According to ML-HSE06, SrAlO3 (No. 148) has a high-frequency dielectric constant ε∞ of 3.02.
At the ML-r2SCAN+rVV10 with HSE06 band edges level, Pnma PdGe(011) on P-4m2 AlInAs2(100) [zincblende (110)] (remark: this method failed a lab check) shows a Schottky barrier height for electrons of 0.75 eV.
At the ML-r2SCAN level, CaZr6Cl12 (No. 148) shows a bulk modulus B0 of 25.0 GPa.
According to ML-r2SCAN, a Hf3Rh5 contact to ZnS(110) has an interfacial energy of 0.84 J m⁻².
At the ML-r2SCAN level, Zn2Ta2Mo3N8 (No. 63) shows an estimated band gap Eg of 0.06 eV.
According to an ML model of a dielectric-dependent hybrid + SOC, the LaScO3–NaNbO3 heterointerface grown on Ba0.5Ca0.5Hf0.75Ge0.25O3(001) (remark: this method failed a lab check) has a conduction band offset of the second layer with respect to the first layer of -2.91 eV.
According to ML-r2SCAN+rVV10 with HSE06 band edges, Pmn21 Cu2HgSiS4(010) on R-3m TlErS2(0001) (remark: 4f levels left out) has a valence band offset of the film with respect to the substrate of -1.60 eV.
At the ML-r2SCAN level, La2Os2O7 (No. 227) shows an estimated band gap Eg of 0.00 eV.
At the ML-r2SCAN level, La2ZnO4 (103) (No. 139) shows an IP of 5.08 eV.
According to an ML model of a dielectric-dependent hybrid + SOC, the β-Al0.75In0.25GaO3–β-Al1.25In0.25Ga0.5O3 heterointerface grown on β-Al0.5Ga1.5O3(010) (remark: this method failed a lab check) has a conduction band offset of the second layer with respect to the first layer of 0.24 eV.
According to ML-r2SCAN+rVV10, without spin-orbit coupling, averaged at 300 K, over all directions, Cs3RbTe7Mo3Pt (No. 11) has a direction-averaged hole mass of 1.81 m_e.
According to ML-r2SCAN, TiB31CAs31 (No. 160) has an estimated band gap Eg of 1.05 eV.
According to ML-r2SCAN+rVV10, Ta0.39Zr0.33Ti0.28O2.2 glass (remark: a learned potential made the glass) has a tensile modulus of 112 GPa.
According to ML-r2SCAN and r2SCAN+rVV10, WMo3Te4Se4 (No. 8) has a high-frequency dielectric constant ε∞ of 14.1.
At the ML-HSE06 level, CsKRb2Lu4O8 (No. 10) shows an estimated band gap Eg of 4.48 eV.
According to ML-r2SCAN+rVV10 with HSE06 band edges, Na(110) on WO3(−101) (monoclinic tungsten trioxide structure) has a Schottky barrier height for electrons of -0.13 eV.
According to ML-rVV10, NiInS2 (No. 122) has a ΔHf of -0.48 eV per atom.
At the ML-r2SCAN level, ScCoCuAl (No. 216) shows a room-temperature resistivity of 21.1 uOhm cm.
At the ML-r2SCAN and r2SCAN+rVV10 level, Ag3NbS4 (No. 215) shows a total (electronic + ionic) dielectric constant of 5.11.
According to ML-r2SCAN with HSE06 band edges, the point defect Li(i) in Cd5OS4 (No. 36) (Δμ at the growth limit of lowest defect ΔHf) (remark: further charges may be stable) has an E_form (EF at midgap) of -0.43 eV.
At the ML-r2SCAN level, a dilute Se solute in Rh (Fm-3m) shows a solution enthalpy referenced to the pure solute element of 1.02 eV.
At the ML-r2SCAN level, glassy Al0.47Ni0.42Zn0.11 (remark: a learned potential made the glass) shows a material density of 5.71 g/cc.
According to ML-HSE06 + SOC, the AlAs0.375Sb0.625–InAs0.125P0.5625Sb0.3125 heterointerface grown on InAs(110) (remark: this method failed a lab check) has a conduction band offset of the second layer with respect to the first layer of -0.90 eV.
According to ML-r2SCAN, Y2Cu2Ga (C2/c) has an estimated band gap Eg of 0.00 eV.
According to ML-r2SCAN, crystalline HfTiC2 on amorphous ZrO2 (remark: a learned potential made the glass) has an unrelaxed work of separation of 2.05 J m⁻².
According to ML-r2SCAN+rVV10, a film of cubic SrHg(100) on rhombohedral Al2O3(0001) (remark: this method failed a lab check) has a work of separation of 1.76 J m⁻².
At the ML-r2SCAN+rVV10 level, the Pb(110)/1L MoSi2N4 contact shows an unrelaxed work of separation W_sep of 0.29 J m⁻².
According to ML-r2SCAN+rVV10, silicon magnesium boron oxynitride glass (Mg/(Si+Mg+B) = 0.28, B/(Si+Mg+B) = 0.06, N/(N+O) = 0.15) (remark: a learned potential made the glass) has a tensile modulus of 96 GPa.
At the ML-r2SCAN level, the (10-10) surface of K2ThF6 (P321) (from the bulk band edges) shows an IP of 7.70 eV.
At the ML-r2SCAN level, Cs2Pb2Ge2O7 (P-3m1) shows an effective mass of holes of 6.2 m_e.
According to ML-HSE06 on a learned potential's paths, vacancy-mediated Cs self-diffusion in CsLiCdTe2 (No. 119) (ion charge: 1, path: the easiest) has a migration barrier of 0.73 eV.
At the ML-HSE06 + SOC level, In0.3125Ga0.6875P/AlAs0.1875P0.8125 on GaAs(001) (remark: this method failed a lab check) shows a conduction band offset of the second layer with respect to the first layer of -0.49 eV.